Estimates for ideal, clean interfaces

| Compound | Method | Remark | Result |
|---|---|---|---|
| film of Sb(0001) on ReB2(11−20) | ML-r²SCAN+rVV10 | this method has passed no lab check, and failed one on pairs that react | interface separation energy 1.91 J/m² |
| F-43m GaSb(110) on P63mc InN(11-20) | ML-r²SCAN+rVV10 | - | work of separation per unit area 1.36 J/m² |
| Fm-3m Al(111) deposited on P2/c InNbO4(110) | ML-r²SCAN+rVV10 | this method failed a lab check: work of separation | work of separation per unit area 1.53 J/m² |
| F-43m CdSe(110) deposited on R-3m B6As(10-11) | ML-r²SCAN+rVV10 | - | work of separation per unit area 1.44 J/m² |
| Ce(111) on MgTiO3(10−14) (ilmenite structure) | ML-r²SCAN+rVV10 | this method failed a lab check: a work of adhesion's change between two substrates | interface separation energy 1.74 J/m² |
| P4/mmm FeNi(001) deposited on Pbca HfO2(010) | ML-r²SCAN+rVV10 | this method failed a lab check: work of separation | work of separation per unit area 2.3 J/m² |
| I41md TaAs(101) deposited on Pm-3m LaSn3(111) | ML-r²SCAN+rVV10 | - | work of separation per unit area 1.96 J/m² |
| Pnma Rb2ZnCl4(011) deposited on I4/mcm BaTe2(100) | ML-r²SCAN+rVV10 | - | work of separation per unit area 0.43 J/m² |
| Pm-3m RuAl(100) deposited on I4/mmm La2O2Te(103) | ML-r²SCAN+rVV10 | this method failed a lab check: work of separation | work of separation per unit area 2.09 J/m² |
| Fm-3m TiN(100) deposited on Fd-3m YIr2(100) | ML-r²SCAN+rVV10 | - | work of separation per unit area 2.12 J/m² |
| P63mc BeO(0001)A deposited on Pnma PbBr2(001) | ML-r²SCAN+rVV10 | - | work of separation per unit area 0.51 J/m² |
| Fd-3m Y2Ti2O7(110) deposited on Fm-3m Rb2Te(110) | ML-r²SCAN+rVV10 | - | work of separation per unit area 0.54 J/m² |
| Fm-3m NiSi2(110) deposited on Fm-3m Ir(110) | ML-r²SCAN+rVV10 | - | work of separation per unit area 5 J/m² |
| Fm-3m LaN(100) on P42/nmc HfO2(100) | ML-r²SCAN+rVV10 | - | work of separation per unit area 1.13 J/m² |
| film of Ce(111) on Ti-terminated Ti5Si3(0001) | ML-r²SCAN+rVV10 | this method has passed no lab check, and failed one on pairs that react | interface separation energy 2.65 J/m² |
| Fm-3m TaN(100) deposited on Pm-3m BaSnO3(100) | ML-r²SCAN+rVV10 | this method failed a lab check: work of separation | work of separation per unit area 2.64 J/m² |